## a-BiGeSe (atomic ratio Bi:Ge:Se = 31:29:40)
ML-r2SCAN+rVV10 results
remark: a learned potential made the glass
ΔE_form: -0.1 eV per atom

## a-AsSb (atomic ratio As:Sb = 61:39)
ML-r2SCAN+rVV10 results
remark: a learned potential made the glass
ΔE_form: 0.1 eV per atom

## amorphous Ni60Hf33Ca7 oxynitride with 18% N
ML-r2SCAN+rVV10 results
remark: a learned potential made the glass
ΔE_form: -2.3 eV per atom

## a-GeSbTe (atomic ratio Ge:Sb:Te = 31:34:35)
ML-r2SCAN+rVV10 results
remark: a learned potential made the glass
ΔE_form: 0.1 eV per atom

## a-InBiSbSe (atomic ratio In:Bi:Sb:Se = 40:9:30:21)
ML-r2SCAN+rVV10 results
remark: a learned potential made the glass
ΔE_form: -0.2 eV per atom

## a-NiBSe (atomic ratio Ni:B:Se = 7:76:17, 1.911 g/cm3)
ML-r2SCAN+rVV10 results
remark: a learned potential made the glass
ΔE_form: 0.2 eV per atom

## a-Si–Ca–O–N (34.1 at.% Si, 3 at.% Ca, 46.6 at.% O and 16.4 at.% N)
ML-r2SCAN+rVV10 results
remark: a learned potential made the glass
ΔE_form: -2.4 eV per atom

## WLaTaMo metallic glass (atomic ratio W:La:Ta:Mo = 45:43:6:6)
ML-r2SCAN results
remark: a learned potential made the glass
ΔE_form: 0.4 eV per atom

## a-TiSiP (atomic ratio Ti:Si:P = 28:69:3, 2.488 g/cm3)
ML-r2SCAN+rVV10 results
remark: a learned potential made the glass
ΔE_form: -0.1 eV per atom

## a-Y20.4Bi19.6O60
ML-r2SCAN+rVV10 results
remark: a learned potential made the glass
ΔE_form: -2.6 eV per atom

## a-La9W7.8Ti7.5Ta6.8O68.9
ML-r2SCAN+rVV10 results
remark: a learned potential made the glass
ΔE_form: -3.1 eV per atom

## glassy TeO<sub>2</sub>–Ga<sub>2</sub>O<sub>3</sub>–ZnO (55.3 mol% TeO<sub>2</sub>, 17.6 mol% Ga<sub>2</sub>O<sub>3</sub>, 27.1 mol% ZnO)
ML-r2SCAN+rVV10 results
remark: a learned potential made the glass
ΔE_form: -1.5 eV per atom

## a-Si19.2Al9.8Sn5.9O65
ML-r2SCAN+rVV10 results
remark: a learned potential made the glass
ΔE_form: -2.8 eV per atom

## amorphous Lu55Bi40Ti5 oxide
ML-r2SCAN+rVV10 results
remark: a learned potential made the glass
ΔE_form: -2.8 eV per atom

## a-Zn27.8In9.3Zr7.1O55.8
ML-r2SCAN+rVV10 results
remark: a learned potential made the glass
ΔE_form: -2.0 eV per atom

## amorphous W61Zn20B19
ML-r2SCAN results
remark: a learned potential made the glass
ΔE_form: 0.3 eV per atom

## a-Si27.1Na7.3Ta2.2O63.4
ML-r2SCAN+rVV10 results
remark: a learned potential made the glass
ΔE_form: -2.9 eV per atom

## amorphous Sn43Ga38Zr19 oxide
ML-r2SCAN+rVV10 results
remark: a learned potential made the glass
ΔE_form: -2.2 eV per atom

## FeNbSiB metallic glass (atomic ratio Fe:Nb:Si:B = 73:9:14:4)
ML-r2SCAN results
remark: a learned potential made the glass
ΔE_form: 0.0 eV per atom

## a-GeAsTe (atomic ratio Ge:As:Te = 9:13:78)
ML-r2SCAN+rVV10 results
remark: a learned potential made the glass
ΔE_form: 0.1 eV per atom

## a-Ta21.4Ba12.6O66
ML-r2SCAN+rVV10 results
remark: a learned potential made the glass
ΔE_form: -3.2 eV per atom

## a-Ta25.8Y3.9O70.3
ML-r2SCAN+rVV10 results
remark: a learned potential made the glass
ΔE_form: -3.1 eV per atom

## a-Sn15.8Si12.5Zr3.4Ga2O66.3
ML-r2SCAN+rVV10 results
remark: a learned potential made the glass
ΔE_form: -2.3 eV per atom

## a-SbTeSe (atomic ratio Sb:Te:Se = 19:62:19)
ML-r2SCAN+rVV10 results
remark: a learned potential made the glass
ΔE_form: 0.0 eV per atom

## amorphous Hf44Nb36Si17Al3 oxide
ML-r2SCAN+rVV10 results
remark: a learned potential made the glass
ΔE_form: -3.2 eV per atom

## amorphous Ti66Te16Nb12C6 oxide
ML-r2SCAN+rVV10 results
remark: a learned potential made the glass
ΔE_form: -2.8 eV per atom

## amorphous Al38Si34Ge19B9 oxide
ML-r2SCAN+rVV10 results
remark: a learned potential made the glass
ΔE_form: -2.7 eV per atom

## amorphous Si61Ti35Hf4 oxide
ML-r2SCAN+rVV10 results
remark: a learned potential made the glass
ΔE_form: -3.1 eV per atom

## a-C:H (92 at.% C and 8 at.% H, 2.424 g/cm3)
ML-r2SCAN+rVV10 results
remark: a learned potential made the glass
ΔE_form: 0.5 eV per atom

## amorphous Si77H23 at 2.139 g/cm³
ML-r2SCAN+rVV10 results
remark: a learned potential made the glass
ΔE_form: 0.2 eV per atom

## amorphous P96La4 oxynitride with 20% N
ML-r2SCAN+rVV10 results
remark: a learned potential made the glass
ΔE_form: -2.1 eV per atom

## a-Si–Ti–O–N (25 at.% Si, 13.5 at.% Ti, 30.8 at.% O and 30.8 at.% N)
ML-r2SCAN+rVV10 results
remark: a learned potential made the glass
ΔE_form: -2.1 eV per atom